Output of a DFT surrogate for real and hypothetical materials (not simulated directly):

Calculations on NaAuGa₂Te₄ in P1 with ML-DFT-HSE06 yield an estimated bandgap of 1.6 eV.
With ML-DFT-HSE06, we obtain for LiBaScBr₆ in P3̄1c an estimated bandgap of 4.7 eV.
With ML-DFT-HSE06, we obtain for BiInTeSe2 in P63/m an estimated bandgap of 1.4 eV.
Calculations on YPS₃ in Pna2₁ with ML-DFT-HSE06 yield an estimated bandgap of 2.1 eV.
With ML-DFT-HSE06, we obtain for K4Bi3SbO12 in R3 an estimated bandgap of 2.6 eV.
With ML-DFT-HSE06, we obtain for Pt₃Cu₄ in R3̄ an estimated bandgap of 0.0 eV.
With ML-DFT-HSE06, we obtain for C₇H₈BNO₂ in P2₁2₁2₁ an estimated bandgap of 4.6 eV.
Calculations on double perovskite Sr₂YSbO₆ with an ML model of an optimally tuned hybrid with spin-orbit coupling yield an estimated bandgap of 6.8 eV.
With ML-G0W0 with spin-orbit coupling, we obtain for Cs₂RaPb₃Se₉ in P4/mnc an estimated bandgap of 1.4 eV.
With ML-DFT-HSE06, we obtain for FeB₁₂S₁₁O₅₄ in P1 an estimated bandgap of 2.3 eV.
With ML-DFT-HSE06, we obtain for Fr2MoI6 in R-3 an estimated bandgap of 0.5 eV.
Calculations on SrTc₂O₈ in R3̄ with ML-DFT-HSE06 yield an estimated bandgap of 4.7 eV.
Calculations on Li5Zn2N3 in R-3m with ML-DFT-HSE06 yield an estimated bandgap of 1.6 eV.
With ML-DFT-HSE06, we obtain for LaAl(PO₄)₂ in P3̄ an estimated bandgap of 7.0 eV.
With ML-DD-r2SCANH, we obtain for AgNbO3 in Cmcm an estimated bandgap of 2.6 eV.
With ML-DFT-HSE06, we obtain for Y7ScAg8Ge8 in P21/m an estimated bandgap of 0.0 eV.
Calculations on AlPd₂Pt₆ in C2/m with ML-DFT-HSE06 yield an estimated bandgap of 0.0 eV.
Calculations on LuInS3 in P63/mmc with ML-DFT-HSE06 yield an estimated bandgap of 2.1 eV.
With ML-DFT-HSE06, we obtain for Ba₂LaScSe₄ in P2/m an estimated bandgap of 0.0 eV.
With ML-DFT-HSE06, we obtain for NaMgScCl₆ in P3̄1c an estimated bandgap of 5.5 eV.
Calculations on LiCu₂SbS₄ in Pmn2₁ with ML-DFT-HSE06 yield an estimated bandgap of 1.3 eV.
Calculations on Tl₂TeAt₄Cl₂ in C2/m with ML-DFT-HSE06 yield an estimated bandgap of 1.6 eV.
With ML-DFT-HSE06, we obtain for LiAl4As3SeS in R3m an estimated bandgap of 2.4 eV.
With ML-HSE06+D3, we obtain for CuBiBr2 in I-42d an estimated bandgap of 1.8 eV.
With ML-DFT-HSE06, we obtain for SrGa₂SnSe₄ in Ia3̄ an estimated bandgap of 1.2 eV.
With ML-DFT-HSE06, we obtain for Al₂As₁₈Ir₅Rh₃ in C2/m an estimated bandgap of 0.5 eV.
Calculations on GaTe₃ in Pbcm with ML-HSE06+D3 yield an estimated bandgap of 0.2 eV.
Calculations on CsTlPb₂Cl₆ in R3 with ML-DFT-HSE06 yield an estimated bandgap of 3.7 eV.
Calculations on ZnGeAsP in I2₁2₁2₁ with ML-DFT-HSE06 yield an estimated bandgap of 1.6 eV.
Calculations on SrLa₂Si₃P₃Ru₆ in I4mm with ML-DFT-HSE06 yield an estimated bandgap of 0.0 eV.
With ML-DFT-HSE06, we obtain for CsKZn₂Sb₂ in P4/nmm an estimated bandgap of 0.2 eV.
Calculations on Ba₃In₂Bi₂Sb₄Se₁₃ in C2 with ML-DFT-HSE06 yield an estimated bandgap of 1.1 eV.